Machine-learning estimates, not calculations

{"formula": "zinc-blende AlAs", "sg": "F-43m, No. 216", "case": "diffusion of the Zr_Al-V_Al complex, q=-2", "xc": "surrogate hybrid DFT (HSE06)", "migration barrier [eV]": 2.04}
{"formula": "orthorhombic YF₃", "sg": "Pnma, No. 62", "case": "Wᵢ diffusion, q=0", "xc": "ML-DFT (r2SCAN)", "migration barrier [eV]": 1.34}